Approximate values from a learned model for known or invented materials (not first-principles results).

In(NO₃)(SiO₃) (P1̄) was studied in ML-r2SCAN+rVV10, where its bulk over shear modulus equals 1.98.
Within ML-r2SCAN+U, Ba3Ta2PtO9 (P-3m1) is found to have an elastic constant (C12) of 112 GPa.
Within ML-DFT (r2SCAN), LiCuSe (Fddd) is found to have a hole density of states mass of 1.20 m_e.
RhIrCu₂B₂ (Cc) was studied in ML-DFT (r2SCAN), where its reflectance (633 nm) equals 50.5 %.
KCd₂InSe₄ (I4̄2m) was studied in ML-DFT (r2SCAN), where its r2SCAN gap without the coupling equals 1.51 eV.
Within ML-DFT (r2SCAN), the (011) Ra₂Ca(HPO₄)₂(H₂PO₄)₂ surface (P2₁/c) (from the bulk band edges) is found to have an electron affinity of 0.63 eV.
Zr₂Nb₃Al₄Fe₂Pd₃ (R3̄m) was studied in ML-DFT (r2SCAN), where its interband ε2 (0.75 eV) equals 50.6.
Within ML-hybrid DFT (HSE06), ZrBeHgTe₆ (I4̄2d) is found to have an estimated least direct gap of 0.99 eV.
Ge on Mg's site in Ag2MgGeS4 (Pmn21) (in the growth that favours it most) was studied in ML-r2SCAN with HSE06 band edges (remark: further charges may be stable), where its formation energy with Fermi level at valence band top (charge 0) equals 0.91 eV.
Mg2NiP (R-3m) was studied in ML-DFT (r2SCAN), where its interband ε2 (1.5 eV) equals 11.9.
Y(CO₃)F (yttrium fluoride carbonate) (P6̄2m) was studied in ML-r2SCAN shifted to the HSE06 gap, where its onset of direct absorption at 1 per μm equals 7.50 eV.
Be6Ni16Ge7 (Fm-3m) was studied in ML-r2SCAN+rVV10, where its lead of parallel spins over the best other order equals 2 meV per magnetic atom.
ordered YGe₀.₂₅Si₀.₇₅ (Cm) was studied in ML-DFT (r2SCAN), where its rms Fermi velocity equals 4.52 ×10⁵ m/s.
WNi₉Sn₂ (P4/mmm) was studied in ML-DFT (r2SCAN), where its absorption of a small sphere in water (400 to 700 nm) equals 14.0 μm²/μm³.
Within ML-DFT (r2SCAN), La₃Au₂Ga₉ (Immm) is found to have a reflectance (450 nm) of 60.1 %.
Within ML-DFT (r2SCAN), MoCo₂Zn₂ (Cmmm) is found to have a wavelength (dip in reflectance) of 480 nm.